## SiAs2O7 in P-1, No. 2
ML-r²SCAN+rVV10, averaged at 300 K results
mean hole mass: 5.3 mₑ

## Sr2ZnS3 in Pnma, As on S's site
ML-HSE06 results
remark: further charges may be stable
transition level above valence band (0/-1): 1.39 eV